compound	functional	remark	work of separation [J/m²]
Ti5Si3(10−10) (Mn5Si3 type) covered by Ru(0001)	ML-r2SCAN+rVV10	this method failed a lab check	5.01